Learned estimates of DFT results for known or invented materials (not simulated directly):

compound, space group, case, theory, result
Pt7RuNi5Mn, Cmc21, -, ML-r²SCAN, states at Fermi level 0.94 per eV per atom
B3As2P, Cc, (110) facet, ML-r²SCAN+rVV10, predicted gap at face 0.46 eV
"SiGe (Ge content 90.625%)/SiGe (Ge content 53.125%) interface, coherently strained to (001)-oriented Si0.75Ge0.25", -, -, ML-HSE06+SOC, predicted second layer's gap 0.88 eV
C2/m Zn2V2O7(110) on I-42d CuGaS2(103), -, -, ML-r²SCAN+rVV10, interface dipole -0.32 eV